Q: What does an ML model of the study of adsorption in HSE06 (starting from r2SCAN's structures) give for a (0001)-oriented surface of Mg₂Pd₃P in R3̄m?
A: The adsorption energy E_ads of NH₃ calculated with the HSE06 hybrid functional is -0.93 eV.

Task: estimate the ML-r2SCAN+rVV10 result for Si₃₃.₇W₃.₇O₃₀.₇N₃₁.₉ glass (remark: a learned potential made the glass).
Answer: formation energy per atom (E_form) -1.82 eV per atom

Q: What does ML-DFT (r2SCAN) give for a TiNi/6H-SiC(0001) Schottky contact?
A: The interface energy E_int is 1.15 J/m^2.

Task: estimate the ML-r2SCAN+rVV10 result for In-Zn-Sr-O glass (cation ratio In:Zn:Sr = 74:18:8) (remark: a learned potential made the glass).
Answer: mass density 6.50 g/cm³